Estimates, from a fitted model

For each compound: ML-estimated energy gap [electron-volts]; ML-estimated static relative permittivity
TbV2EuO8 | 3.1 11.3
As4 Ru1 | 0.31 26.6
TeSb0.85Bi0.15I | 0.9 52
Al0.84Ga0.16As0.56Sb0.44 | 1.5 11.8
Co1 Li2 S8 Si3 (space group Fd-3m) | 2.4 8.9
KPr0.08Nd0.92S2 | 3.5 11.5
Cr3 Mo1 O7 (space group Cmcm) | 1.5 17.4
Cs1 Mn1 O3 Pr1 (space group Cmcm) | 2.8 16.2
Co3 Er2 Rb1 S5 | 0.9 13.2
Co1 Cr4 Se8 Zn1 | 1.0 12.3
Ge2 O13 S1 Zn6 | 4.6 9.4
Fe1 Ge4 P4 (space group P1) | 0.9 23.4
Nd2Ti0.1Zr1.9O7 | 4.5 29.9
Lu2Se3 (lutetium(III) selenide) | 2.4 13.8
SnO0.174Se0.696S0.1I0.03 | 1.0 38.3
Pb0.9Ba0.1TiO3 | 3.6 146
Hg1 Se4 Si1 Sr1 | 2.6 13.6
MnSiP2 (manganese silicon phosphide) | 1.5 14.0
KV2Cl3O13 | 2.8 7.5
VAg(PO4)2 | 2.0 10.1
Au1 K1 Pb1 S3 | 1.7 15.9
Ca2YInTe5 | 1.4 16.0
Se0.92S0.08 | 1.9 10.7
Zn0.93Mn0.07Ga2Se4 | 2.4 10.0
Cr1 Mg3 S2 Se4 | 1.3 10.8
Mg3SSe0.5Te1.5 | 3.3 7.5
Cd0.2Ga4Hg0.8Sb4Se | 0.59 16.9
Au1 Sb1 Se3 | 0.8 32.3
Br6 Cs3 Fe1 | 1.9 6.8
F3 Gd1 Na2 O6 V2 | 3.3 8.5
La0.2Ga0.8MnO3 | 2.0 19.3
LiLaSnS4 (space group Ama2) | 2.6 13.5